Source of all values: a machine-learned model estimating the named method's output, not calculations or measurements. Some random noise has been added.

Density functional theory with surrogate r2SCAN puts the dopant segregation energy (positive if the dopant prefers the semiconductor interior to every interface site) for an interface between amorphous SiO1.22N0.52 and SiGe(001) containing an interstitial O atom (remark: an idealized interface; a learned potential made the glass) at -1.6 eV.
For the segregation energy (negative when the best interface site is more stable than a site inside the semiconductor) of a single Al atom replacing Si sitting between the Y3Si5 (AlB2 type with ordered vacancies) film and the SiGe(001) surface (remark: an idealized interface), surrogate r2SCAN yields -1.3 eV.
With the surrogate r2SCAN functional, the segregation energy (best interface site versus semiconductor bulk, negative values favour pile-up) for Mg at a site normally held by Ge sitting between the Cr film and the Ge(001) surface (remark: an idealized interface) works out to -2.5 eV.
Method: surrogate r2SCAN; property: dopant segregation energy (best interface site relative to the semiconductor interior, negative if the interface is preferred); structure: Fe at an interstitial site at the interface between Ti5Ge3 (Mn5Si3 type) and SiGe(110) (remark: an idealized interface); value: about -2.01 eV.
The solute segregation energy (energy with the dopant at its preferred interface site less that with it in the semiconductor) that surrogate r2SCAN assigns to the Si_Ge substitutional defect at the buried interface of NiGe-covered Ge(001) (remark: an idealized interface) is -0.3 eV.
In the surrogate r2SCAN description of interstitial Zn in the interfacial region of HfSi2/Ge(110) (remark: an idealized interface), the best-site segregation energy is about -2.6 eV.
System: Sc at an interstitial site sitting between the ReSi (relaxed from COD 4124670) film and the SiGe(001) surface (remark: an idealized interface); functional: surrogate r2SCAN; bulk-to-interface segregation energy: -2.3 eV.
When a single Fe interstitial at the buried interface of Mg-covered Si(110) (remark: an idealized interface) is treated with surrogate r2SCAN, the best-site segregation energy is -1.6 eV.
Question: For an interstitial H atom at the interface of Ru2Si on SiGe(001) (remark: an idealized interface), what is the segregation energy (dopant energy at the best interface site minus that inside the semiconductor) in surrogate r2SCAN? Answer: -1.01 eV.
